Crystal; Symmetry; Case; Theory; Remark; Ec − ε(0/+1) [eV]
Mg₂Ge₂AsP₃; C2; Eu substitutional on Mg; ML-HSE06 hybrid DFT; further charges may be stable; 1.53
SrCa₃Ce₂Zn₂O₁₀; Cmc2₁; Zn monovacancy; ML-HSE06 hybrid DFT; further charges may be stable; 2.96
ordered W₀.₅Mo₀.₅S₂; Amm2; F substitutional on S; ML-HSE06 hybrid DFT; further charges may be stable; 0.88
RbLiWO₄ (rubidium lithium tungsten oxide); Cc; F substitutional on O; ML-HSE06 hybrid DFT; further charges may be stable; 2.31
ordered Ga₀.₅Al₀.₅N; Pmc2₁; Sn substitutional on Ga; ML-HSE06 hybrid DFT; further charges may be stable; 0.26
K₃VO₃S; P2₁/m; Ba substitutional on K; ML-HSE06 hybrid DFT; further charges may be stable; 0.95
Y3O4Br; Cmcm; Ga on Y's site; ML-HSE06 hybrid DFT; further charges may be stable; 5.00
CuHgInTe₃ (copper mercury indium telluride); Cm; In on the Hg site; ML-HSE06 hybrid DFT; further charges may be stable; 0.00
ordered CdSe₀.₂S₀.₈; R3m; Tb substitutional on Cd; ML-HSE06 hybrid DFT; "further charges may be stable; 4f levels left out"; 0.02
ordered MgSe₀.₅S₀.₅; R3m; S interstitial; ML-r2SCAN with HSE06 band edges; further charges may be stable; 3.25
kesterite Ag₂ZnSnTe₄; -; Sb substitutional on Sn; ML-r2SCAN+rVV10 with HSE06 band edges; further charges may be stable; 0.45
ZnS; F-43m; S on Zn's site; ML-HSE06 hybrid DFT; further charges may be stable; 2.65